Zr$_{3}$GeO$_{8}$(001) (I$\bar{4}$2m) on a Ge(100) (Fd$\bar{3}$m) substrate, coincidence cell 3 by ML-r2SCAN+rVV10 with HSE06 band edges => VBO (Zr$_{3}$GeO$_{8}$ relative to Ge) -4.38 eV
YHfPaO$_{6}$ [P$\bar{3}$, #147] by ML-r2SCANh (remark: without LO-TO splitting) => highest optical phonon frequency at Γ 703 cm⁻¹
Sr$_{4}$FeIrO$_{8}$ (021) [Cmmm, #65] by ML-r2SCAN => adsorption energy E$_{ads}$ of H at the r2SCAN level -1.21 eV
Sr$_{8}$Pd$_{2}$Pt [C2/m, #12], single Pt ↔ Sr site swap, charge: 0 by ML-r2SCAN => formation energy of a pair of neighbouring anti-site defects 3.07 eV
ordered ZnTe$_{0.5}$Se$_{0.5}$ [Cm, #8], Te-on-Zn antisite defect (Te$_{\mathrm{Zn}}$) by ML-HSE06 (remark: further charges may be stable) => (0/−) acceptor level above the valence band 1.42 eV
NiS(11$\bar{2}$0) (R3m) grown on PbSe(100) (Fm$\bar{3}$m) by ML-r2SCAN+rVV10 (remark: this method failed a lab check) => work of separation per unit area 0.57 J m-2
Fe$_{2}$O$_{3}$ (110) [Pccn, #56], from the bulk band edges by ML-HSE06 => ionization potential (IP) 7.60 eV
Sc$_{5}$WRu$_{6}$ [Cmmm, #65] by ML-r2SCAN => shear modulus 81 GPa
MgF$_{2}$(110) (P4$_{2}$/mnm) grown on PbTiO$_{3}$(100) (Pm$\bar{3}$m) by ML-r2SCAN+rVV10 (remark: this method failed a lab check) => work of separation per unit area 0.85 J m-2
SrLaTiAl$_{4}$Si (001) [Pnma, #62] by ML-r2SCAN => WF 2.43 eV
NbHTeSe [R3m, #160] by ML-r2SCAN+rVV10 => estimated electronic band gap 1.36 eV
Y2NiSn6 [Cmmm] by ML-r2SCAN => plasma frequency 4.47 eV
ZrSc$_{9}$Si$_{3}$B$_{16}$ (10$\bar{1}$0) [P$\bar{6}$2m, #189] by ML-r2SCAN => surface energy γ 2.29 J m-2
CrS$_{2}$ (11$\bar{2}$2) [P6$_{3}$/mmc, #194] by ML-rev-vdW-DF2 => surface energy γ 0.84 J m-2
MgRu2Ge2 [P-42m] by ML-r2SCAN => estimated electronic band gap 0.00 eV
melt-quenched amorphous Mg$_{0.73}$Si$_{0.22}$Al$_{0.05}$O$_{1.245}$ by ML-r2SCAN (remark: a learned potential made the glass) => estimated E$_{g}$ including tail states 3.83 eV
K$_{0.5}$Na$_{0.5}$Ta$_{0.25}$Nb$_{0.75}$O$_{3}$/PbHfO$_{3}$ heterostructure on Ca$_{0.5}$Pb$_{0.5}$HfO$_{3}$(001) by an ML model of a dielectric-dependent hybrid+SOC (remark: this method failed a lab check) => VBO (K$_{0.5}$Na$_{0.5}$Ta$_{0.25}$Nb$_{0.75}$O$_{3}$ relative to PbHfO$_{3}$) -0.64 eV
Ba$_{2}$AlWO$_{6}$ (107) [I4/mmm, #139], from the bulk band edges by ML-r2SCAN+U => ionization potential (IP) 3.50 eV
BaNi$_{5}$Sb$_{3}$ (001) [Cmcm, #63] by an ML model of the study of adsorption in HSE06+D4 (starting from r2SCAN+rVV10's structures) => O adsorption energy (HSE06+D4) -0.10 eV
a-B$_{29}$Co$_{48}$Mg$_{23}$ by ML-r2SCAN (remark: a learned potential made the glass) => energy of formation ΔE$_{f}$ 0.00 eV/atom
SrTi$_{2}$O$_{5}$ [Cmce, #64], neutral vacancy on the O sublattice (V$_{\mathrm{O}}$), under oxygen-rich conditions by ML-r2SCAN => E$_{f}$ 5.01 eV
Cu(001) on BeO(11−20) (wurtzite structure) by ML-r2SCAN+rVV10 with HSE06 band edges => Φ$_{Bn}$ 4.98 eV
Ta2ReB2 [P4/mbm], (210) surface by ML-r2SCAN => WF 4.60 eV
MgIn$_{3}$ (211) [Pm$\bar{3}$m, #221] by ML-r2SCAN => surface energy γ 0.46 J m-2